| Compound | Symmetry | System | Method | Remark | Ionization energy [eV] |
|---|---|---|---|---|---|
| trigonal cesium hexafluorogermanate | P3̄m1 | (101̄0) surface, from the bulk band edges | ML-HSE06 hybrid DFT | - | 8.88 |
| tetragonal PmSi₃N₅ | I4mm | (1 0 0) surface, from the bulk band edges | ML-HSE06 hybrid DFT | 4f levels left out | 5.89 |
| rhombohedral ferric chloride | R3̄ | (101̄4) surface, from the bulk band edges | ML-HSE06 hybrid DFT | - | 8.82 |
| tetragonal Li₇Mg₂Fe₁₄H₇WO₂₆ | P4mm | (1 1 0) surface, from the bulk band edges | ML-r2SCAN meta-GGA | - | 4.50 |
| CaSc4O10·4H2O | P-1 | (100) surface, from the bulk band edges | ML-r²SCAN+U | - | 6.08 |
| monoclinic Ba₂GeOF₆ | Cc | (0 1 0) surface, from the bulk band edges | ML-HSE06 hybrid DFT | - | 8.63 |
| trigonal ZrGe₂N₄ | P3̄m1 | (0001) surface, from the bulk band edges | ML-HSE06 hybrid DFT | - | 7.15 |
| Pr2NCl3 | Ibam | (112) surface, from the bulk band edges | ML-HSE06 hybrid DFT | 4f levels left out | 6.44 |
| rhombohedral SrSeF₆ | R3̄m | (112̄0) surface, from the bulk band edges | ML-HSE06 hybrid DFT | - | 7.80 |
| orthorhombic RaBa₂B₆O₁₂ | Aea2 | (0 1 0) surface, from the bulk band edges | ML-HSE06 hybrid DFT | - | 6.83 |
| CaMgCdP2 | P3m1 | (10-10) surface, from the bulk band edges | ML-HSE06 hybrid DFT | - | 3.84 |
| triclinic GdNpH₁₃C₂₀O₂₂F₁₃ | P1̄ | (1 1 1) surface, from the bulk band edges | ML-r²SCAN+rVV10 | - | 5.48 |